Estimated by a model fitted to DFT

Within ML-estimated HSE06, the Sc_In-C_i pair in ZB InP is found to have an energy lowering upon pairing, Sc_In(0) + C_i(0) → Sc_In–C_i(0) of 0.42 eV.
A complex of H at an interstitial site and Y on the Ga sublattice at nearest-neighbour separation in wurtzite GaN was studied in estimated HSE06, where its neutral complex dissociation energy equals 0.54 eV.
Within ML-HSE06, Hf on Mg's site next to interstitial Mg in rock-salt MgO (remark: shallow levels aren't counted) is found to have a thermodynamic +2/+1 level above the valence band of 5.24 eV.
Interstitial Co and Si occupying one Sc site side by side in cubic Sc2O3 [Ia-3] was studied in surrogate HSE06, where its binding energy evaluated at mid-gap equals 0.44 eV.
Within ML-predicted HSE06, Ta on the Al site next to an extra, interstitial Co atom in α-Al2O3 [R-3c] is found to have a defect-pair binding energy for Ta_Al(-1) + Co_i(-1) → Ta_Al–Co_i(-2) of 1.87 eV.
The 1NN complex of Ta on the Hf sublattice with the Na_Hf substitutional defect in monoclinic HfO2 was studied in ML-predicted HSE06, where its Fermi-level-dependent binding energy at the conduction band's bottom equals -0.3 eV.
Within ML-estimated HSE06, As on Si's site next to Fe on Si's site in α-quartz SiO2 is found to have a binding energy with the Fermi level at mid-gap of 1.34 eV.
Hf occupying one Al site in the first coordination shell of the Mn_i defect in wurtzite AlN [P63mc] was studied in ML-HSE06, where its complex binding energy, Hf_Al(+1) + Mn_i(0) → Hf_Al–Mn_i(+1) equals 0.59 eV.
A boron atom occupying a titanium site paired with interstitial nitrogen in rutile TiO2 was studied in estimated HSE06, where its stabilization energy of the pair in B_Ti(0) + N_i(+4) → B_Ti–N_i(+4) equals 1.96 eV.
Within estimated HSE06, a nearest-neighbor pair of Hf at a Si site and B replacing a Si atom in diamond cubic Si [Fd-3m] is found to have a binding energy (positive if they attract) (B_Si(-1) + Hf_Si(0) → B_Si–Hf_Si(-1)) of 0.34 eV.
Ti(B) diffusing via V(B) in the -1 charge state in zinc-blende BAs was studied in ML-predicted r2SCAN, where its long-range migration barrier equals 3.58 eV.
A Be_La substitution paired with C substituting for O in hexagonal La2O3 was studied in ML-predicted HSE06 (remark: shallow levels aren't counted), where its transition level above valence band (+3/+1) equals 3.23 eV.
Ga on Y's site next to Mg on Y's site in cubic Y2O3 was studied in surrogate HSE06, where its binding energy (positive if they attract) (Ga_Y(0) + Mg_Y(-1) → Ga_Y–Mg_Y(-1)) equals 0.21 eV.
Sb on Ga's site next to interstitial Ni in beta-Ga2O3 was studied in ML-HSE06, where its binding energy (positive if they attract) (between neutral defects) equals 0.39 eV.
Within estimated HSE06, Ge on Sr's site next to Li on Sr's site in tetragonal SrTiO3 (remark: shallow levels aren't counted) is found to have a transition level below conduction band (-1/-3) of 0.01 eV.
Na on In's site next to interstitial F in bixbyite In2O3 was studied in ML-estimated HSE06, where its binding energy when E_F lies at mid-gap equals 0.42 eV.